{"compound": "Mg5SeS4", "space_group": "I4/mmm, no. 139", "system": "Yb-for-Mg substitution", "method": "ML-r2SCAN with HSE06 band edges", "remark": "further charges may be stable", "transition level above valence band (+1/0) [eV]": 1.43}
{"compound": "MoSi2", "space_group": "P6222, no. 180", "system": "P-for-Si substitution", "method": "ML-HSE06", "remark": "further charges may be stable", "transition level above valence band (+1/0) [eV]": 0.49}
{"compound": "RbAs4O6At", "space_group": "P1, no. 1", "system": "Rb self-interstitial", "method": "ML-r2SCAN with HSE06 band edges", "remark": "further charges may be stable", "transition level above valence band (+1/0) [eV]": 2.59}
{"compound": "InS", "space_group": "Pnnm, no. 58", "system": "S vacancy", "method": "ML-r2SCAN+rVV10 with HSE06 band edges", "remark": "further charges may be stable", "transition level above valence band (+1/0) [eV]": 1.10}